Calculated results with some random noise added

formula; symmetry; system; functional; remark; result
crystalline InGaZnO4, with Ga and Zn ordered in rows; -; Hf_In-V_Zn complex; approximate HSE06; "the host may rearrange around Hf_In–v_Zn(+2); a lower state of Hf_In–v_Zn(+2) may be missing; the host may rearrange around v_Zn(+1); a lower state of v_Zn(+1) may be missing"; association energy for Hf_In(+1) + v_Zn(+1) → Hf_In–v_Zn(+2) -0.28 eV
C; Fd-3m; first-neighbour pair formed by the Be-on-C substitution and the C vacancy; approximate HSE06; Be_C–v_C(-3) may not be converged; binding energy (positive if they attract) (Be_C(-2) + v_C(-1) → Be_C–v_C(-3)) 1.32 eV
α-Al2O3; R-3c; substitutional Ge on the Al site and Zr at a site normally held by Al side by side; approximate HSE06; "some electrons of Ge_Al–Zr_Al(-4) may be the host's own; Ge_Al–Zr_Al(-4) may not be converged; the host may rearrange around Ge_Al–Zr_Al(-4); some electrons of Ge_Al(-3) may be the host's own"; complex binding energy for total charge -4 1.05 eV
monoclinic HfO2; -; 1NN complex of a single O interstitial with Ti on the Hf sublattice; approximate HSE06; -; binding energy (positive if they attract) (Ti_Hf(0) + O_i(0) → Ti_Hf–O_i(0)) 0.02 eV